Read every value below as a machine-learned estimate of what the stated method would give, not as a calculation or measurement. Some random noise has been added.

The predicted relaxed work of adhesion for the Ni(111)/α-silicon nitride-type Si<sub>3</sub>N<sub>4</sub>(0001) stack with 5.8 nitrogen atoms per square nanometre between the layers (remark: this method failed its lab check), using ML-estimated r2SCAN+rVV10, is about 1.8 J/m2.
For the complex formed by yttrium on a lattice site and interstitial nickel in Si, the binding energy (positive if they attract) (between neutral defects) at the ML-estimated DFT-HSE06 level of theory is 1.91 eV.
For a system consisting of a cluster of two Te substituted next to a vacancy in diamond cubic Si with lithium at an interstitial site attached (remark: all defects neutral), the ML-estimated DFT-HSE06 binding energy of the added interstitial is 1.12 eV.
Density functional theory with ML-estimated DFT-r2SCAN puts the work of separation (relaxed, with the impurity staying on whichever surface gives the lower energy) for a layer of TiN(001) on a substrate of Ta<sub>3</sub>N<sub>5</sub>(110) with 4.4e14 atoms/cm² of chlorine sandwiched between them (remark: not checked against measurements) at 0.3 J/m2.
The ML-estimated DFT-HSE06 value of the complex binding energy (isolated defects minus complex) for neutral pair from neutral constituents for a Cr atom occupying a Ge lattice site neighboring a Mn atom occupying a Ge lattice site in zinc-blende SiGe (F-43m, compositionally ordered alloy) is about 0.58 eV.
For As on S's site next to Pd on W's site in 2H-WS2 (P63/mmc), the association energy (neutral defects, energy released on pairing) expected from ML-estimated DFT-HSE06 is 1.0 eV.
The table lists the ML-estimated r2SCAN+rVV10 relaxed work of separation (cost per unit area of detaching the film, with the impurity on the more favourable face) for the Re(0001)/Hf-terminated SrHfO<sub>3</sub>(010) stack with 1.0e15 oxygen atoms per square centimetre between the layers (remark: this method failed a lab check: a work of adhesion's change between two substrates) as about 1.1 J/m2.
Note on the palladium interstitial where Hf<sub>5</sub>Ge<sub>3</sub> meets Si(110) (remark: an idealized interface): minimum segregation energy (interface minus semiconductor interior, at the most favourable site) with ML-estimated DFT-r2SCAN is about -2.56 eV.
The binding energy (positive if they attract) (between neutral defects) for O on Ge's site next to interstitial Co in diamond-cubic Ge (Fd-3m), according to ML-estimated DFT-HSE06, is 2.1 eV.
The ML-estimated DFT-HSE06 binding energy (neutral pair relative to its separate neutral parts, positive if bound) for the nearest-neighbour pair of a single vanadium adatom and an added molybdenum atom on top of the layer in 1L MoSe<sub>2</sub> is 2.5 eV.
Next is an extra sodium atom between lattice sites where Mo<sub>3</sub>Ge (A15) meets Si(111) (remark: an idealized interface), where ML-estimated DFT-r2SCAN puts the segregation energy (energy change on moving the dopant from inside the semiconductor to its most stable interface site) at about -1.5 eV.
The ML-estimated DFT-HSE06 data give the E$_{b}$ (energy released on pairing) for neutral defects for a B–Ta defect pair (B$_{Ge}$–Ta$_{i}$) in Ge as 1.7 eV.
For the interface between AgMg(110) and MoB<sub>2</sub>(10-14) containing an amount of phosphorus equivalent to 0.33 ML (remark: this method has passed no lab check, and failed one on pairs that react), the ML-estimated r2SCAN+rVV10 relaxed separation work (lower of the values for leaving the impurity on the film or on the substrate) is 1.5 J/m2.
Note that the ML-estimated DFT-HSE06 E_bind (positive = bound) for neutral defects for a pair made of germanium at the gallium position and phosphorus at the oxygen position in beta-Ga2O3 is 1.2 eV.
Next is the dopant-decorated vacancy C4V in α-germanium with oxygen at an interstitial site attached (remark: all defects neutral), where ML-estimated DFT-HSE06 puts the interstitial-to-cluster binding energy at about 2.0 eV.
Applied to the VH<sub>2</sub>/Si(001) heterointerface hosting tellurium at a site normally held by Si (remark: an idealized interface), ML-estimated DFT-r2SCAN gives the segregation energy (minimum dopant energy over interface sites minus its energy within the semiconductor) as about -1.5 eV.
